Wherever a method is named below, the value is a machine-learned estimate of what it would give, not a calculation or measurement. Some random noise has been added.

Our ML-estimated HSE06 estimate of the pair binding energy (neutral charge states, negative if unbound) for one As atom in place of a host N atom and the Y-on-Ga substitution side by side in GaN (P63mc) is -0.45 eV.
Going by ML-estimated r2SCAN, the work of adhesion (energy per area to part the interface into relaxed surfaces, leaving the impurity where the energy is lower) for an overlayer of Pd(001) on ζ-Fe2N-type W2C(111) with an amount of B equivalent to 0.93 ML at the buried interface (remark: not checked against measurements) should be about 2.9 J/m2.
The ML-estimated r2SCAN+rVV10 value of the work of separation for the Cu(001)/TiO2-ended cubic perovskite-type BaTiO3(001) boundary decorated with B at a coverage of 0.38 ML (remark: this method failed a lab check: a work of adhesion's change between two substrates) is about 2.07 J/m².
Using ML-estimated r2SCAN, we find that the segregation energy (final minus initial energy as the dopant leaves the semiconductor interior for the best interface site) for P occupying one Si site at the junction of NiAs2 and Si(001) (remark: an idealized interface) is -0.8 eV.
For an extra Au atom between lattice sites added to a vacant site bordered by three C in substitutional positions in Ge (Fd-3m), we find the ML-estimated HSE06 interstitial binding energy (relative to the existing neutral cluster and a distant neutral interstitial, positive if bound) to be about 4.4 eV.
In ML-estimated r2SCAN+rVV10, the film-substrate work of separation (including relaxation, with the impurity remaining on the surface where it is more stable) associated with Ti(0001)/ScN(001) (rock salt structure) with 5.0 B atoms per square nanometre between film and substrate (remark: this method failed its lab check) is 2.78 J/m².
Method: ML-estimated r2SCAN; property: relaxed work of adhesion; structure: Ag(111) deposited over a sheet density of 8.7e14 Cl atoms per cm² on Mo5Si3(101) (W5Si3 structure) (remark: not checked against measurements); value: about 0.4 J/m².
The value we adopt for the ML-estimated HSE06 pair binding energy (neutral charge states, negative if unbound) of the 1NN complex of the H_O substitutional defect with vanadium at an interstitial site in rutile GeO2 is about 2.10 eV.
